{"compound": "SrTiO3/KTa0.75Nb0.25O3 on PbTiO3(001)", "method": "an ML model of a dielectric-dependent hybrid + SOC", "remark": "this method failed a lab check", "band offset CBM(KTa0.75Nb0.25O3) − CBM(SrTiO3) [eV]": -0.33}
{"compound": "β-AlGaO3/β-Ga2O3 heterojunction, coherently strained to (010)-oriented β-Al0.75In0.25GaO3", "method": "an ML model of a dielectric-dependent hybrid + SOC", "remark": "this method failed a lab check", "band offset CBM(β-Ga2O3) − CBM(β-AlGaO3) [eV]": -1.08}
{"compound": "KNbO3/Ba0.5Ca0.5Sn0.75Ti0.25O3 heterojunction, coherently strained to (001)-oriented PrScO3", "method": "an ML model of a dielectric-dependent hybrid + SOC", "remark": "this method failed a lab check", "band offset CBM(Ba0.5Ca0.5Sn0.75Ti0.25O3) − CBM(KNbO3) [eV]": 1.51}
{"compound": "La0.5Bi0.5ScO3/CaSnO3 on SrTiO3(001)", "method": "an ML model of a dielectric-dependent hybrid + SOC", "remark": "this method failed a lab check", "band offset CBM(CaSnO3) − CBM(La0.5Bi0.5ScO3) [eV]": -0.30}
{"compound": "CaZrO3/Ag0.5K0.5TaO3 heterojunction, coherently strained to (001)-oriented K0.5Ag0.5TaO3", "method": "an ML model of a dielectric-dependent hybrid + SOC", "remark": "this method failed a lab check", "band offset CBM(K0.5Ag0.5TaO3) − CBM(CaZrO3) [eV]": -2.02}
{"compound": "AgTaO3/PbTi0.5Sn0.5O3 heterojunction, coherently strained to (001)-oriented K0.5Na0.5TaO3", "method": "an ML model of a dielectric-dependent hybrid + SOC", "remark": "this method failed a lab check", "band offset CBM(PbSn0.5Ti0.5O3) − CBM(AgTaO3) [eV]": 0.20}
{"compound": "PbTi0.5Zr0.5O3/KNbO3 heterojunction, coherently strained to (001)-oriented NaTa0.75Nb0.25O3", "method": "an ML model of a dielectric-dependent hybrid + SOC", "remark": "this method failed a lab check", "band offset CBM(KNbO3) − CBM(PbZr0.5Ti0.5O3) [eV]": -1.17}
{"compound": "PbSnO3/PbTiO3 on SrTiO3(001)", "method": "an ML model of a dielectric-dependent hybrid + SOC", "remark": "this method failed a lab check", "band offset CBM(PbTiO3) − CBM(PbSnO3) [eV]": -0.24}
{"compound": "PbTi0.5Zr0.5O3/CaSnO3 heterojunction, coherently strained to (001)-oriented BaHf0.25Ti0.75O3", "method": "an ML model of a dielectric-dependent hybrid + SOC", "remark": "this method failed a lab check", "band offset CBM(CaSnO3) − CBM(PbZr0.5Ti0.5O3) [eV]": -0.15}
{"compound": "Sr0.5Ba0.5TiO3/SrTi0.75Zr0.25O3 heterojunction, coherently strained to (001)-oriented YLuO3", "method": "an ML model of a dielectric-dependent hybrid + SOC", "remark": "this method failed a lab check", "band offset CBM(SrZr0.25Ti0.75O3) − CBM(Ba0.5Sr0.5TiO3) [eV]": 0.11}
{"compound": "BaTiO3/Sr0.5Pb0.5Hf0.75Ti0.25O3 heterojunction, coherently strained to (001)-oriented LaAl0.75Sc0.25O3", "method": "an ML model of a dielectric-dependent hybrid + SOC", "remark": "this method failed a lab check", "band offset CBM(Sr0.5Pb0.5Hf0.75Ti0.25O3) − CBM(BaTiO3) [eV]": 0.93}
{"compound": "Ba0.5Ca0.5Hf0.25Sn0.75O3/Ba0.5Sr0.5TiO3 on LSAT(001)", "method": "an ML model of a dielectric-dependent hybrid + SOC", "remark": "this method failed a lab check", "band offset CBM(Ba0.5Sr0.5TiO3) − CBM(Ba0.5Ca0.5Hf0.25Sn0.75O3) [eV]": -1.25}
{"compound": "NaTaO3/NaTaO3 heterojunction, coherently strained to (001)-oriented La0.5Y0.5ScO3", "method": "an ML model of a dielectric-dependent hybrid + SOC", "remark": "this method failed a lab check", "band offset CBM(second layer) − CBM(first layer) [eV]": 0.00}
{"compound": "SrHfO3/SrHf0.5Ti0.5O3 on BaSnO3(001)", "method": "an ML model of a dielectric-dependent hybrid + SOC", "remark": "this method failed a lab check", "band offset CBM(SrHf0.5Ti0.5O3) − CBM(SrHfO3) [eV]": -1.45}
{"compound": "PbSn0.75Zr0.25O3/LaScO3 heterojunction, coherently strained to (001)-oriented BaHf0.75Ti0.25O3", "method": "an ML model of a dielectric-dependent hybrid + SOC", "remark": "this method failed a lab check", "band offset CBM(LaScO3) − CBM(PbZr0.25Sn0.75O3) [eV]": 2.17}
{"compound": "β-Al0.5In0.25Ga1.25O3/β-AlGa0.5In0.5O3 heterojunction, coherently strained to (001)-oriented β-Ga2O3", "method": "an ML model of a dielectric-dependent hybrid + SOC", "remark": "this method failed a lab check", "band offset CBM(β-AlIn0.5Ga0.5O3) − CBM(β-Al0.5In0.25Ga1.25O3) [eV]": -0.06}
{"compound": "CaTiO3/PbHfO3 heterojunction, coherently strained to (001)-oriented SrTiO3", "method": "an ML model of a dielectric-dependent hybrid + SOC", "remark": "this method failed a lab check", "band offset CBM(PbHfO3) − CBM(CaTiO3) [eV]": 0.05}
{"compound": "SrHf0.25Ti0.75O3/Ca0.5Pb0.5HfO3 on PrScO3(001)", "method": "an ML model of a dielectric-dependent hybrid + SOC", "remark": "this method failed a lab check", "band offset CBM(Ca0.5Pb0.5HfO3) − CBM(SrHf0.25Ti0.75O3) [eV]": 1.67}
{"compound": "PbTiO3/SrTi0.25Zr0.75O3 heterojunction, coherently strained to (001)-oriented CaTiO3", "method": "an ML model of a dielectric-dependent hybrid + SOC", "remark": "this method failed a lab check", "band offset CBM(SrZr0.75Ti0.25O3) − CBM(PbTiO3) [eV]": 0.99}
{"compound": "β-In0.25Al0.75GaO3/β-Ga1.25Al0.75O3 heterojunction, coherently strained to (010)-oriented β-Al1.25Ga0.75O3", "method": "an ML model of a dielectric-dependent hybrid + SOC", "remark": "this method failed a lab check", "band offset CBM(β-Al0.75Ga1.25O3) − CBM(β-Al0.75In0.25GaO3) [eV]": 0.35}
{"compound": "β-In0.5Al0.5GaO3/β-Ga1.5In0.5O3 heterojunction, coherently strained to (−201)-oriented β-AlGaO3", "method": "an ML model of a dielectric-dependent hybrid + SOC", "remark": "this method failed a lab check", "band offset CBM(β-In0.5Ga1.5O3) − CBM(β-Al0.5In0.5GaO3) [eV]": -0.27}
{"compound": "β-Ga1.25Al0.75O3/β-Al1.25In0.5Ga0.25O3 heterojunction, coherently strained to (010)-oriented β-Al0.25Ga1.75O3", "method": "an ML model of a dielectric-dependent hybrid + SOC", "remark": "this method failed a lab check", "band offset CBM(β-Al1.25In0.5Ga0.25O3) − CBM(β-Al0.75Ga1.25O3) [eV]": -0.43}
{"compound": "β-In0.5Al1.5O3/β-AlGa0.75In0.25O3 heterojunction, coherently strained to (001)-oriented β-Al1.25Ga0.75O3", "method": "an ML model of a dielectric-dependent hybrid + SOC", "remark": "this method failed a lab check", "band offset CBM(β-AlIn0.25Ga0.75O3) − CBM(β-Al1.5In0.5O3) [eV]": -0.22}
{"compound": "β-Al0.75In0.5Ga0.75O3/β-Ga1.75In0.25O3 heterojunction, coherently strained to (001)-oriented β-In0.5Ga1.5O3", "method": "an ML model of a dielectric-dependent hybrid + SOC", "remark": "this method failed a lab check", "band offset CBM(β-In0.25Ga1.75O3) − CBM(β-Al0.75In0.5Ga0.75O3) [eV]": -0.29}